Estimates, from a fitted model

Columns: ML-estimated Debye θ [K]; ML-estimated fusion temperature [K]; ML-estimated heat of formation [eV/atom]; ML-estimated average volume per atom [Å³]
Br7Hf3 170, 1071, -1.5, 26.7
NdIrGe3 290, 1595, -0.73, 19.17
Li3Zn2ReO6 460, 1386, -1.9, 9.39
Ba0.92Ni4Sb5.38Sn6.62 260, 1073, -0.32, 23.1
Sn0.9Te0.8Pb0.2Se0.1 180, 875, -0.30, 31.3
Sc2FePd2 290, 1449, -0.65, 16.80
CaGa2Os3 290, 1965, -0.17, 16.91
PGe2S2N3 380, 1030, -0.29, 16.98
CaCu1.67Au0.08P2 340, 1402, -0.67, 16.35
SrPt2Pb 170, 1470, -0.59, 23.1
Li0.282Tl0.018TaO2 410, 2015, -2.8, 11.46
BaIn5Pd2 210, 1067, -0.59, 23.4
Ba0.54Sr0.46Pb3 130, 982, -0.45, 32.1
Ti2BS 650, 2249, -1.2, 13.09
CaSn2Ru 250, 1375, -0.50, 22.1
VScNi2Sb2 340, 1454, -0.59, 17.56